At the ML-HSE06 hybrid DFT level, Ca₂SrZnSe₄ (I-42m) shows an electronic part of the relative permittivity (εel) of 5.0.
According to ML-r²SCAN+rVV10, amorphous B48C26H26 at 2.052 g/cm³ (remark: a learned potential made the glass) has a formation energy relative to the pure elements of 0.2 eV per atom.
According to ML-r²SCAN, quasi-harmonic to first order, Sc3NbP4 (P63/mmc) has a r2SCAN-calculated average linear thermal expansivity at T = 300 K of 9 10⁻⁶/K.
According to ML-r2SCAN meta-GGA, the Ba₃MgO₄(0001) surface (R-3c) has a surface formation energy of 0.6 J m-2.
At the ML-r2SCAN meta-GGA level, Cd₃Be₂(HPO₄)₂(PO₄)₂·4H₂O (P2₁/c) shows an effective mass of electrons of 0.5 m_0.
At the ML-r2SCAN meta-GGA level, crystalline Y₃ZrN₄/HfO₂ (remark: a learned potential made the glass) shows an unrelaxed Wad of 2.4 J m-2.
According to ML-r2SCAN meta-GGA, LaPt₂O₄ (I4₁/a) has an orientation-averaged linear expansion coefficient α(300 K) of 7 10⁻⁶/K.
According to ML-r2SCAN meta-GGA, Al5V12CuAg4Au7 (R-3m) has a shear elastic modulus of 47 GPa.
According to an ML model of a dielectric-dependent hybrid with spin–orbit coupling, the AgNbO₃–LaGa₀.₇₅Sc₀.₂₅O₃ heterointerface, coherently strained to (001)-oriented KTaO₃ (remark: this method failed a lab check) has a conduction band offset ΔEc (positive if lower in AgNbO₃) of 3.3 eV.
At the ML-r2SCAN meta-GGA level, Re on 4H-SiC(0001) shows an interfacial energy of 1.9 J m-2.
At the ML-r²SCAN+rVV10 level, melt-quenched amorphous GeAsSe (atomic ratio Ge:As:Se = 37:47:16) (remark: a learned potential made the glass) shows a formation energy relative to the pure elements of 0.0 eV per atom.
According to ML-r²SCAN with HSE06 band edges, V(Ti) in Al₂Ti₂O₇ (P4/n) (at the chemical potential limit most favorable to the defect) (remark: further charges may be stable) has a formation energy with the Fermi level at midgap of 5.6 eV.